1. K4HgNp3O12 (Cm): ML-r2SCAN, quasi-harmonic to first order mean linear thermal expansion coefficient at room temperature from r2SCAN 13.2 10⁻⁶/K
2. ZnCuBi (F-43m): ML-r2SCAN meta-GGA average linear thermal expansion coefficient at room temperature 20.8 10⁻⁶/K
3. Ba3HgB2Te3O14 (C2/m): ML-r2SCAN meta-GGA average linear thermal expansion coefficient at room temperature 10.4 10⁻⁶/K
4. Tb2Dy3Fe3Co2B10 (Pmc2_1): ML-r2SCAN, quasi-harmonic to first order mean linear thermal expansion coefficient at room temperature from r2SCAN 7.8 10⁻⁶/K
5. SrNd5Se5 (C2/m): ML-r2SCAN+rVV10 average linear thermal expansion coefficient at room temperature 11.1 10⁻⁶/K
6. WNi3 (P63/mmc): ML-r2SCAN meta-GGA average linear thermal expansion coefficient at room temperature 8.3 10⁻⁶/K
7. Y9Nb10Zn12Si14 (Immm): ML-r2SCAN, quasi-harmonic to first order mean linear thermal expansion coefficient at room temperature from r2SCAN 9.2 10⁻⁶/K
8. zinc orthostannate (Zn2SnO4) (I-42d): ML-r2SCAN, quasi-harmonic to first order mean linear thermal expansion coefficient at room temperature from r2SCAN 2.7 10⁻⁶/K
9. MgAu3Al5 (Imm2): ML-r2SCAN, quasi-harmonic to first order mean linear thermal expansion coefficient at room temperature from r2SCAN 11.3 10⁻⁶/K
10. KNbSiTeO8 (P312): ML-r2SCAN, quasi-harmonic to first order mean linear thermal expansion coefficient at room temperature from r2SCAN 9.2 10⁻⁶/K
11. AuRh3Be16O4 (P3m1): ML-r2SCAN, quasi-harmonic to first order mean linear thermal expansion coefficient at room temperature from r2SCAN 8.2 10⁻⁶/K
12. silver aluminium sulfide (AgAlS2) (I-42d): ML-r2SCAN, quasi-harmonic to first order mean linear thermal expansion coefficient at room temperature from r2SCAN 6.3 10⁻⁶/K
13. Co21Ge2Si6 (Fm-3m): ML-r2SCAN meta-GGA average linear thermal expansion coefficient at room temperature 12.3 10⁻⁶/K
14. S4PdO5 (P4_2/m): ML-r2SCAN, quasi-harmonic to first order mean linear thermal expansion coefficient at room temperature from r2SCAN 21.3 10⁻⁶/K
15. SnThRh4B4 (P4/mmm): ML-r2SCAN, quasi-harmonic to first order mean linear thermal expansion coefficient at room temperature from r2SCAN 8.4 10⁻⁶/K
16. hafnium monosulfide (HfS) (P-6m2): ML-r2SCAN, quasi-harmonic to first order mean linear thermal expansion coefficient at room temperature from r2SCAN 7.1 10⁻⁶/K
17. ZrNi4Ga (F-43m): ML-r2SCAN meta-GGA average linear thermal expansion coefficient at room temperature 12.0 10⁻⁶/K
18. Zn3BeS4 (I-42m): ML-r2SCAN+rVV10, quasi-harmonic to first order mean linear thermal expansion coefficient at room temperature from r2SCAN 7.0 10⁻⁶/K
19. La9In3C2 (P-3m1): ML-r2SCAN meta-GGA average linear thermal expansion coefficient at room temperature 10.3 10⁻⁶/K
20. NaCdIn4Bi15Sb2 (P2/m): ML-r2SCAN+rVV10 average linear thermal expansion coefficient at room temperature 15.3 10⁻⁶/K
21. MgSc2O4 (Fd-3m): ML-r2SCAN, quasi-harmonic to first order mean linear thermal expansion coefficient at room temperature from r2SCAN 6.9 10⁻⁶/K
22. Hf2TiAgC (P4/mmm): ML-r2SCAN, quasi-harmonic to first order mean linear thermal expansion coefficient at room temperature from r2SCAN 6.4 10⁻⁶/K
23. InWN3 (Cmme): ML-r2SCAN meta-GGA average linear thermal expansion coefficient at room temperature 2.1 10⁻⁶/K
24. ordered ZnSe0.8Te0.2 (R3m): ML-r2SCAN meta-GGA average linear thermal expansion coefficient at room temperature 8.2 10⁻⁶/K
25. Rh5IrAl6 (Cmmm): ML-r2SCAN, quasi-harmonic to first order mean linear thermal expansion coefficient at room temperature from r2SCAN 8.3 10⁻⁶/K
26. LiSi2N3 (Cmc21): ML-r2SCAN, quasi-harmonic to first order mean linear thermal expansion coefficient at room temperature from r2SCAN 4.7 10⁻⁶/K
27. Ba2Tl2O2Te3 (P212121): ML-r2SCAN+rVV10, quasi-harmonic to first order mean linear thermal expansion coefficient at room temperature from r2SCAN 18.2 10⁻⁶/K
28. Ca2ZrO4 (Pbam): ML-r2SCAN, quasi-harmonic to first order mean linear thermal expansion coefficient at room temperature from r2SCAN 10.3 10⁻⁶/K
29. Nb3Cu7O2 (R-3m): ML-r2SCAN, quasi-harmonic to first order mean linear thermal expansion coefficient at room temperature from r2SCAN 10.1 10⁻⁶/K
30. LiCu2AsS4 (I-42m): ML-r2SCAN meta-GGA average linear thermal expansion coefficient at room temperature 12.6 10⁻⁶/K
31. Al2WN3 (Cmc21): ML-r2SCAN meta-GGA average linear thermal expansion coefficient at room temperature 3.2 10⁻⁶/K
32. NaNiCoVO6 (C2): ML-r2SCAN, quasi-harmonic to first order mean linear thermal expansion coefficient at room temperature from r2SCAN 10.7 10⁻⁶/K